Crystal  Symmetry  Method  Interband contribution to ε_2 at 0.75 eV
Mg₄TaZr₃Bi₈  R-3m, no. 166  ML-DFT-r2SCAN  22.6
Ti₂Sc₅P  Pbam, no. 55  ML-DFT-r2SCAN  46.3
Ca₉Al₁₄Ag₁₄Pt₃  P4/nmm, no. 129  ML-DFT-r2SCAN  56
SrTaZn₄Fe₄F₃  P6₃/m, no. 176  ML-DFT-r2SCAN  19.8
La₄BiP₂Se  P2/m, no. 10  ML-r²SCAN+rVV10  1.12
Sc3Mg9Au2  Immm  ML-DFT-r2SCAN  58
Ca3LaSe4  Cmmm  ML-r²SCAN+rVV10  0.60
CdRh3Al2  P3  ML-DFT-r2SCAN  28.5
SnTaPd₄  Cmmm, no. 65  ML-DFT-r2SCAN  24.3
Rh₃Al  P6₃/mmc, no. 194  ML-DFT-r2SCAN  69
WPdIr  P21/m  ML-DFT-r2SCAN  42.6
Bi3TeSe6  P21/m  ML-r²SCAN+rVV10  6.0
In₈AuCu₂  C2/m, no. 12  ML-DFT-r2SCAN  91
Sr₂La₂₁Al₂₁Zn₇  Pmmn, no. 59  ML-DFT-r2SCAN  44.4
TaTiB  Cmcm, no. 63  ML-DFT-r2SCAN  30.3
Sc₂ZnAl₂  P4/mbm, no. 127  ML-DFT-r2SCAN  41.2
NbNiRuCu  Pmmm  ML-DFT-r2SCAN  30.0
CaReB₄  Cmmm, no. 65  ML-DFT-r2SCAN  14.4
CaAl₂Cu₄  Cmcm, no. 63  ML-DFT-r2SCAN  57
CoPo  P6₃/mmc, no. 194  ML-DFT-r2SCAN  44.1
BaZnIn₂Sn  I4mm, no. 107  ML-DFT-r2SCAN  29.7
Sc4BaAsS2  P2/m  ML-DFT-r2SCAN  25.3
SrAuAl₄Ge₂  P4/mmm, no. 123  ML-DFT-r2SCAN  21.7
Ca₃Zr₃Cr₅Au₅  R3, no. 146  ML-DFT-r2SCAN  35.9
HfMg8MnPd5Pt5  P4/mmm  ML-DFT-r2SCAN  53
Ba₈SnIrPt₆  I-4, no. 82  ML-r²SCAN+rVV10  15.3
PdHfGa4  Pmmm  ML-DFT-r2SCAN  41.7
Y3Bi2  R-3  ML-DFT-r2SCAN  24.0
Zr3Sc6In2AgAu6  R3m  ML-DFT-r2SCAN  36.7
Pd₂Te₃S  C2/m, no. 12  ML-r²SCAN+rVV10  41.4
Zn₃Sn₆TePd₂S₉  Imm2, no. 44  ML-DFT-r2SCAN  9.7
Sc₄TlS₃  Pm-3m, no. 221  ML-DFT-r2SCAN  25.8